Estimates, from a fitted model

For each compound: ML-estimated optical dielectric constant; ML-estimated melting temperature [kelvins]; ML-estimated forbidden gap [eV]; ML-estimated bulk modulus K [gigapascals]
orthorhombic ZnNa2Te2 (Ibam) = 5.4 1022 2.59 23.0
CdCl = 4.24 684 3.54 23.1
Na3PrFeH3O6 = 3.19 988 2.77 63
Bi3Al3Hf2Cs4I30 = 4.71 706 1.94 10.0
Ba0.95Ca0.05PH5O6 = 2.50 789 6.77 35.5
Cs0.06K0.94Br = 2.33 970 7.11 14.9
HoAsP2 = 12.9 1381 0.65 75
Be3As2 = 9.3 1766 1.33 83